Formula & Functional & Remark & Result \\
\hline
Ba0.5Pb0.5ZrO3/PbTiO3 on NdGaO3(001) & an ML model of a dielectric-dependent hybrid+SOC & this method failed a lab check & conduction band offset (PbTiO₃ relative to Ba₀.₅Pb₀.₅ZrO₃) -1.17 eV \\
KTaO₃–PbSnO₃ heterointerface, pseudomorphic on GdScO₃(001) & an ML model of a dielectric-dependent hybrid+SOC & this method failed a lab check & conduction band offset (PbSnO₃ relative to KTaO₃) 0.00 eV \\
Ba0.5Ca0.5GeO3/PbSn0.5Ti0.5O3 on SrTiO3(001) & an ML model of a dielectric-dependent hybrid+SOC & this method failed a lab check & conduction band offset (PbSn₀.₅Ti₀.₅O₃ relative to Ba₀.₅Ca₀.₅GeO₃) 2.01 eV \\
β-AlInₓGa₁₋ₓO₃ (x = 0.25)–β-Al₁.₅In₀.₂₅Ga₀.₂₅O₃ heterointerface, pseudomorphic on β-AlIn₀.₂₅Ga₀.₇₅O₃(001) & an ML model of a dielectric-dependent hybrid+SOC & this method failed a lab check & conduction band offset (β-Al₁.₅In₀.₂₅Ga₀.₂₅O₃ relative to β-AlIn₀.₂₅Ga₀.₇₅O₃) 0.34 eV \\
BaTiO₃–LaYO₃ heterointerface, pseudomorphic on LSAT(001) & an ML model of a dielectric-dependent hybrid+SOC & this method failed a lab check & conduction band offset (LaYO₃ relative to BaTiO₃) 3.40 eV \\
Sr0.5Ca0.5Hf0.75Sn0.25O3/BiInO3 on BiIn0.75Lu0.25O3(001) & an ML model of a dielectric-dependent hybrid+SOC & this method failed a lab check & conduction band offset (BiInO₃ relative to Sr₀.₅Ca₀.₅Hf₀.₇₅Sn₀.₂₅O₃) -1.89 eV \\
Ba0.5Sr0.5HfO3/SrZrO3 on SrHf0.5Sn0.5O3(001) & an ML model of a dielectric-dependent hybrid+SOC & this method failed a lab check & conduction band offset (SrZrO₃ relative to Ba₀.₅Sr₀.₅HfO₃) -0.16 eV \\
β-Al₁.₂₅In₀.₅Ga₀.₂₅O₃–β-Al₀.₇₅In₀.₅Ga₀.₇₅O₃ heterointerface, pseudomorphic on β-Ga₂O₃(001) & an ML model of a dielectric-dependent hybrid+SOC & this method failed a lab check & conduction band offset (β-Al₀.₇₅In₀.₅Ga₀.₇₅O₃ relative to β-Al₁.₂₅In₀.₅Ga₀.₂₅O₃) -0.39 eV \\
β-(InₓGa₁₋ₓ)₂O₃ (x = 0.125)–β-(AlₓGa₁₋ₓ)₂O₃ (x = 0.625) heterointerface, pseudomorphic on β-Ga₂O₃(2̄01) & an ML model of a dielectric-dependent hybrid+SOC & this method failed a lab check & conduction band offset (β-Al₁.₂₅Ga₀.₇₅O₃ relative to β-In₀.₂₅Ga₁.₇₅O₃) 1.06 eV \\
SrSnO₃–BaₓCa₁₋ₓZrO₃ (x = 0.5) heterointerface, pseudomorphic on AgTaO₃(001) & an ML model of a dielectric-dependent hybrid+SOC & this method failed a lab check & conduction band offset (Ba₀.₅Ca₀.₅ZrO₃ relative to SrSnO₃) 1.28 eV \\
YScₓIn₁₋ₓO₃ (x = 0.75)–K₀.₅Na₀.₅Ta₀.₇₅Nb₀.₂₅O₃ heterointerface, pseudomorphic on KTaO₃(001) & an ML model of a dielectric-dependent hybrid+SOC & this method failed a lab check & conduction band offset (K₀.₅Na₀.₅Ta₀.₇₅Nb₀.₂₅O₃ relative to YSc₀.₇₅In₀.₂₅O₃) -2.98 eV \\
LaGaₓSc₁₋ₓO₃ (x = 0.75)–PbHfO₃ heterointerface, pseudomorphic on AgNbO₃(001) & an ML model of a dielectric-dependent hybrid+SOC & this method failed a lab check & conduction band offset (PbHfO₃ relative to LaGa₀.₇₅Sc₀.₂₅O₃) -2.40 eV \\
BaTiO3/BiAl0.25Y0.75O3 interface on SrTiO3(001) & an ML model of a dielectric-dependent hybrid+SOC & this method failed a lab check & conduction band offset (BiAl₀.₂₅Y₀.₇₅O₃ relative to BaTiO₃) 1.24 eV \\
La₀.₅Bi₀.₅Al₀.₅Sc₀.₅O₃–Ba₀.₅Pb₀.₅Hf₀.₂₅Ti₀.₇₅O₃ heterointerface, pseudomorphic on LaAl₀.₇₅Lu₀.₂₅O₃(001) & an ML model of a dielectric-dependent hybrid+SOC & this method failed a lab check & conduction band offset (Ba₀.₅Pb₀.₅Hf₀.₂₅Ti₀.₇₅O₃ relative to La₀.₅Bi₀.₅Al₀.₅Sc₀.₅O₃) -1.23 eV \\
SrₓPb₁₋ₓTiO₃ (x = 0.5)–SrHfO₃ heterointerface, pseudomorphic on Ba₀.₅Pb₀.₅HfO₃(001) & an ML model of a dielectric-dependent hybrid+SOC & this method failed a lab check & conduction band offset (SrHfO₃ relative to Sr₀.₅Pb₀.₅TiO₃) 2.44 eV \\
β-(AlₓGa₁₋ₓ)₂O₃ (x = 0.625)–β-Al₀.₅In₀.₂₅Ga₁.₂₅O₃ heterointerface, pseudomorphic on β-Ga₂O₃(010) & an ML model of a dielectric-dependent hybrid+SOC & this method failed a lab check & conduction band offset (β-Al₀.₅In₀.₂₅Ga₁.₂₅O₃ relative to β-Al₁.₂₅Ga₀.₇₅O₃) -1.06 eV \\
β-Al0.75Ga1.25O3/β-Al0.5In0.25Ga1.25O3 on β-Al0.75Ga1.25O3(−201) & an ML model of a dielectric-dependent hybrid+SOC & this method failed a lab check & conduction band offset (β-Al₀.₅In₀.₂₅Ga₁.₂₅O₃ relative to β-Al₀.₇₅Ga₁.₂₅O₃) -0.37 eV \\
β-(AlₓGa₁₋ₓ)₂O₃ (x = 0.75)–β-(AlₓGa₁₋ₓ)₂O₃ (x = 0.625) heterointerface, pseudomorphic on β-Ga₂O₃(010) & an ML model of a dielectric-dependent hybrid+SOC & this method failed a lab check & conduction band offset (β-Al₁.₂₅Ga₀.₇₅O₃ relative to β-Al₁.₅Ga₀.₅O₃) -0.17 eV \\
YScO₃–PbZrₓTi₁₋ₓO₃ (x = 0.25) heterointerface, pseudomorphic on SrTiO₃(001) & an ML model of a dielectric-dependent hybrid+SOC & this method failed a lab check & conduction band offset (PbZr₀.₂₅Ti₀.₇₅O₃ relative to YScO₃) -3.32 eV \\
CaHfO₃–AgTaO₃ heterointerface, pseudomorphic on KTaO₃(001) & an ML model of a dielectric-dependent hybrid+SOC & this method failed a lab check & conduction band offset (AgTaO₃ relative to CaHfO₃) -2.47 eV \\
β-Al1.25Ga0.75O3/β-Al0.25In0.5Ga1.25O3 on β-Al0.25Ga1.75O3(010) & an ML model of a dielectric-dependent hybrid+SOC & this method failed a lab check & conduction band offset (β-Al₀.₂₅In₀.₅Ga₁.₂₅O₃ relative to β-Al₁.₂₅Ga₀.₇₅O₃) -1.65 eV \\
Ba0.5Sr0.5TiO3/Ba0.5Ca0.5Sn0.25Ge0.75O3 on PbHf0.75Ti0.25O3(001) & an ML model of a dielectric-dependent hybrid+SOC & this method failed a lab check & conduction band offset (Ba₀.₅Ca₀.₅Sn₀.₂₅Ge₀.₇₅O₃ relative to Ba₀.₅Sr₀.₅TiO₃) -1.26 eV \\
β-Al0.5In0.5GaO3/β-In0.25Ga1.75O3 on β-Al1.5In0.5O3(001) & an ML model of a dielectric-dependent hybrid+SOC & this method failed a lab check & conduction band offset (β-In₀.₂₅Ga₁.₇₅O₃ relative to β-Al₀.₅In₀.₅GaO₃) -0.12 eV \\
NaSbO₃–SrSnO₃ heterointerface, pseudomorphic on SrTiO₃(001) & an ML model of a dielectric-dependent hybrid+SOC & this method failed a lab check & conduction band offset (SrSnO₃ relative to NaSbO₃) 1.50 eV \\